Ag3Zn12Ga (P4/mmm)
functional: ML-r2SCAN meta-GGA
interband ε2 (0.5 eV): 150